Estimated by a model fitted to DFT

Crystal, Method, Remark, Result
ThTe(100) on FeGa3(001), ML-predicted r2SCAN+rVV10, this method failed a lab check: work of separation, work per unit area to separate the interface into two free surfaces 3.4 J m-2
NbRu(101) on Si3Ge(112) [diamond structure (110)], ML-predicted r2SCAN+rVV10, this method failed a lab check: work of separation, work per unit area to separate the interface into two free surfaces 3.9 J m-2
Pnnm CrB4(100) on Pm-3m CsAu(110), ML-predicted r2SCAN+rVV10, this method failed a lab check: work of separation, work per unit area to separate the interface into two free surfaces 1.3 J m-2
NbP(001) on BaTe(100), ML-predicted r2SCAN+rVV10, this method failed a lab check: work of separation, work per unit area to separate the interface into two free surfaces 1.4 J m-2
Co(0001) coating on YAlO3(010), ML-predicted r2SCAN+rVV10, this method failed a lab check: a work of adhesion's change between two substrates, reversible work per unit area to separate the interface into two free surfaces 2 J m-2
TbHg(111) on VRh3(111), ML-predicted r2SCAN+rVV10, -, work per unit area to separate the interface into two free surfaces 3.5 J m-2
Pm-3n Nb3Sn(111) on P-6m2 ZrTe(10-11), ML-predicted r2SCAN+rVV10, -, work per unit area to separate the interface into two free surfaces 2.6 J m-2
ZnSb(100) on MoO3(100), ML-predicted r2SCAN+rVV10, -, work per unit area to separate the interface into two free surfaces 0.4 J m-2
LiPd(10-10) on KF(100), ML-predicted r2SCAN+rVV10, this method failed a lab check: work of separation, work per unit area to separate the interface into two free surfaces 0.4 J m-2
P-3m1 TiSe2(0001) on P-6m2 NbN(10-10), ML-predicted r2SCAN+rVV10, -, work per unit area to separate the interface into two free surfaces 0.5 J m-2
Na2S(110) on GaP(110), ML-predicted r2SCAN+rVV10, -, work per unit area to separate the interface into two free surfaces 0.6 J m-2
W(110) coating on MoB2(01−12), ML-predicted r2SCAN+rVV10, "this method has passed no lab check, and failed one on pairs that react", reversible work per unit area to separate the interface into two free surfaces 4.4 J m-2
Pt3Sn(111) coating on N-terminated Ta2N(11−21), ML-predicted r2SCAN+rVV10, "this method has passed no lab check, and failed one on pairs that react", reversible work per unit area to separate the interface into two free surfaces 2.3 J m-2
Nb5Se4(110) on NbSe3(001), ML-predicted r2SCAN+rVV10, -, work per unit area to separate the interface into two free surfaces 0.7 J m-2
InAs(100) on Ba2CaWO6(001), ML-predicted r2SCAN+rVV10, -, work per unit area to separate the interface into two free surfaces 1.3 J m-2
Rh(100) on TiAl3(001), ML-predicted r2SCAN+rVV10, -, work per unit area to separate the interface into two free surfaces 6.4 J m-2
HfMo2(111) on NbSe2(0001), ML-predicted r2SCAN+rVV10, -, work per unit area to separate the interface into two free surfaces 2.7 J m-2
Mg(0001) coating on Sc-terminated ScB2(11−21), ML-predicted r2SCAN+rVV10, "this method has passed no lab check, and failed one on pairs that react", reversible work per unit area to separate the interface into two free surfaces 1.4 J m-2
P4/mmm MnPd(101) on I4/mcm Zr2Si(101), ML-predicted r2SCAN+rVV10, -, work per unit area to separate the interface into two free surfaces 3.3 J m-2
P63/mmc MoSe2(0001) on P-3m1 BaMg2Bi2(10-11), ML-predicted r2SCAN+rVV10, -, work per unit area to separate the interface into two free surfaces 0.4 J m-2
V3B2(201) on SrTl(100), ML-predicted r2SCAN+rVV10, -, work per unit area to separate the interface into two free surfaces 2.1 J m-2
TbN(100) on Ca2Ta2O7(100), ML-predicted r2SCAN+rVV10, -, work per unit area to separate the interface into two free surfaces 1.1 J m-2
Pm-3m FeNi3(110) on P42/mnm MgH2(100), ML-predicted r2SCAN+rVV10, this method failed a lab check: work of separation, work per unit area to separate the interface into two free surfaces 2.5 J m-2
Cu(100) on CaNb2O6(010), ML-predicted r2SCAN+rVV10, this method failed a lab check: work of separation, work per unit area to separate the interface into two free surfaces 1 J m-2